- RaSnAs2 (space group I4/mcm): ML-r2SCAN plasma frequency 0.73 eV